In0.125Ga0.875As0.8125P0.1875/InP heterostructure on a (001) InP substrate; ML-HSE06+SOC (remark: this method failed a lab check); electron barrier from the first layer into the second 0.10 eV
AlGaN (Al fraction 0.0625)/MgZnO (Mg fraction 0.3125) heterostructure on a (0001) GaN substrate; ML-HSE06+SOC (remark: this method failed a lab check); electron barrier from the first layer into the second -0.02 eV
SiGe (Ge fraction 0.28125)/SiSn (Sn fraction 0.5) heterostructure on a (001) Si0.75Ge0.25 substrate; ML-HSE06+SOC (remark: this method failed a lab check); electron barrier from the first layer into the second -0.01 eV
SiGe (Ge fraction 0.25)/SiGe (Ge fraction 0.53125) heterostructure on a (001) Si0.34375Ge0.65625 substrate; ML-HSE06+SOC (remark: this method failed a lab check); electron barrier from the first layer into the second 0.28 eV